# A fitted model's guesses for known or invented materials

crystal, space group, system, theory, ionization energy [eV]
CuZn2GaSe4(001) slab, I-42m, -, ML-r2SCAN+rVV10, 5.06
tungsten trioxide(100) slab, Pnma, -, ML-r2SCAN+D4, 8.59
bromine pentafluoride(010) slab, Pnma, -, ML-r2SCAN meta-GGA, 9.72
BiMnPa2O8(120) slab, I-4, -, ML-r2SCAN meta-GGA, 5.69
BaSrOTe(130) slab, Cmcm, -, ML-r2SCAN+rVV10, 3.72
ordered Al0.5In0.5TaO4(100) slab, Cmm2, -, ML-r2SCAN meta-GGA, 7.64
RbScCdTe3(010) slab, Cmcm, -, ML-r2SCAN+rVV10, 2.85
magnesium bismuthide(0001) slab, P-3m1, -, ML-r2SCAN meta-GGA, 3.93
Cs4P2Te9(010) slab, C2/c, -, ML-r2SCAN meta-GGA, 4.13
LaCuSnS3(010) slab, Pnma, -, ML-r2SCAN+rVV10, 4.71
ordered LiI0.8Br1.2Cl(100) slab, P2_1, -, ML-r2SCAN+rVV10, 6.60
Bi2CdS4(10-2) slab, P2_1/c, -, ML-r2SCAN meta-GGA, 5.54
Sr3Sn2Se6(01-12) slab, R-3c, -, ML-r2SCAN meta-GGA, 4.79
KMnO2, Pmmn, (010) surface, ML-r2SCAN meta-GGA, 2.15
CsZnScS3(010) slab, Cmcm, -, ML-r2SCAN meta-GGA, 2.78
Ba2BiInO5(10-1) slab, P2/c, -, ML-r2SCAN+rVV10, 4.16
PbSc2S4, Pnma, (100) surface, ML-r2SCAN meta-GGA, 5.53
HgMgSe2, I-42d, (102) surface, ML-r2SCAN+rVV10, 6.05
La2Ti5O11(100) slab, P2_1/m, -, ML-r2SCAN+U+rVV10, 3.33
SbAsSeS2, Pnma, (210) surface, ML-r2SCAN+rVV10, 5.55
Ba2SI2, R-3m, (0001) surface, ML-r2SCAN+rVV10, 6.91
ordered Sc0.5Ga0.5N(100) slab, Pna2_1, -, ML-r2SCAN meta-GGA, 4.43
ordered Hf0.5Zr0.5OS(111) slab, Pmma, -, ML-r2SCAN meta-GGA, 6.30
Rb4Cu2BiSb(101) slab, Amm2, -, ML-r2SCAN meta-GGA, 2.17
CaBi2SiO6(013) slab, P2_1/m, -, ML-r2SCAN meta-GGA, 5.63
In4(O2)F10, Cm, (11-2) surface, ML-r2SCAN+rVV10, 7.83
ReHg12W3S6O2F24(01-11) slab, P-3m1, -, ML-r2SCAN+U+rVV10, 5.86
InAs3O9(10-11) slab, R-3m, -, ML-r2SCAN+rVV10, 7.58
aluminum vanadate(112) slab, I4_1/amd, -, ML-r2SCAN meta-GGA, 8.03
ordered Ca3MgTe0.5S3.5(101) slab, P-1, -, ML-r2SCAN meta-GGA, 4.84
PbPtI4(10-1) slab, P-1, -, ML-r2SCAN meta-GGA, 5.97
MgSiAs2, I-42d, (110) surface, ML-r2SCAN meta-GGA, 5.51